README: all listed values are machine-learned estimates of what the stated method would give and should not be cited as calculations or measurements. Some random noise has been added.

If you need the pairing energy (isolated neutral defects minus neutral pair, positive if bound) for Si3N4 containing Sb on the N sublattice and interstitial Al as nearest neighbours, surrogate HSE06 gives 0.3 eV.
The surrogate HSE06 value of the incremental binding energy (separate cluster and interstitial minus the combined complex, all neutral) for the Ni interstitial added to a vacancy whose nearest neighbours include one Al in germanium is 2.8 eV.
Note that the surrogate HSE06 defect-pair binding energy (all species neutral, positive for attraction) for the Ag-on-Ge substitution and Bi on the O sublattice on neighbouring sites in quartz-type GeO2 is about 5.44 eV.
Next is N at a site normally held by Ge as a nearest neighbour of a single Ni atom replacing Ge in SiGe, where surrogate HSE06 puts the complex binding energy (sum of the two neutral formation energies minus that of the neutral pair) at 1.0 eV.
With the surrogate HSE06 functional, the binding energy (separated minus paired, all defects neutral) for the 1NN complex of an extra S atom between lattice sites with the Re_Si substitutional defect in Si3N4 works out to about 2.64 eV.
